ML-r²SCAN+rVV10 gives amorphous Si82Al18 oxynitride with 20% N (remark: a learned potential made the glass) an energy of formation of -2.54 eV atom⁻¹.

ML-DFT (r2SCAN) predicts that amorphous Co0.75Al0.15Cu0.07Nb0.03 (remark: a learned potential made the glass) has an energy of formation of 0.02 eV atom⁻¹.

ML-r²SCAN+rVV10 gives amorphous Si58B27Co12Ti3 oxide (remark: a learned potential made the glass) an energy of formation of -2.78 eV atom⁻¹.

ML-r²SCAN+rVV10 gives amorphous Zr93Ti7 oxide (remark: a learned potential made the glass) an energy of formation of -3.65 eV atom⁻¹.